{"formula": "La2PS", "sg": "R-3m", "case": "(10-14) surface", "xc": "ML-RPBE", "RPBE-calculated nitrogen adsorption energy ΔE_N* [eV]": 0.30}
{"formula": "MgNp2S", "sg": "Pnma, #62", "case": "(013) facet", "xc": "ML-RPBE", "RPBE-calculated nitrogen adsorption energy ΔE_N* [eV]": -1.97}
{"formula": "Mn2CoSi", "sg": "I-4", "case": "(110) surface", "xc": "ML-RPBE", "RPBE-calculated hydrogen adsorption energy ΔE_H* [eV]": -0.52}
{"formula": "Ca2Na5N", "sg": "R-3m, #166", "case": "(10-17) facet", "xc": "ML-RPBE", "*OOH adsorption energy ΔE from RPBE [eV]": 1.98}
{"formula": "Zr5Sc2N3", "sg": "R-3m, #166", "case": "(01-12) facet", "xc": "ML-BEEF-vdW, on RPBE's structures", "adsorption energy ΔE_S calculated with the BEEF-vdW functional [eV]": -3.78}
{"formula": "Rh4Ni3", "sg": "Immm, #71", "case": "(011) facet", "xc": "an ML model of the study of adsorption in HSE06+D4 (starting from r2SCAN+rVV10's structures)", "energy of adsorption of oxygen from D4-corrected HSE06 [eV]": 0.13}
{"formula": "DyCoB4", "sg": "Pbam", "case": "(121) surface", "xc": "ML-RPBE", "RPBE-calculated hydrogen adsorption energy ΔE_H* [eV]": -0.93}
{"formula": "AuB2", "sg": "R-3m", "case": "(0001) surface", "xc": "ML-RPBE", "RPBE-calculated hydrogen adsorption energy ΔE_H* [eV]": 0.14}